Q: What does ML-r2SCAN give for a single iron impurity atom in Ir (space group Fm-3m)?
A: The solution energy relative to the elemental solute is -0.38 eV.